Machine-learning estimates, not calculations

According to ML-estimated r2SCAN+rVV10, the orthorhombic SiS$_2$(110)/cubic K$_3$OI(100) interface has a work per unit area to separate the interface into two free surfaces of 0.4 J m-2. According to ML-estimated r2SCAN+rVV10, the cubic TiRe(100)/tetragonal TiSb$_2$(101) interface has a work per unit area to separate the interface into two free surfaces of 3.9 J m-2. According to ML-estimated r2SCAN+rVV10, the hexagonal Hf$_5$Ge$_3$(10$\bar{1}$0)/cubic KH(100) interface (remark: this method failed a lab check: work of separation) has a work per unit area to separate the interface into two free surfaces of 1.1 J m-2. At the ML-estimated r2SCAN+rVV10 level, Pnma FeB(110) on Fddd SrN6(011) (remark: this method failed a lab check: work of separation) shows a work per unit area to separate the interface into two free surfaces of 0.7 J m-2.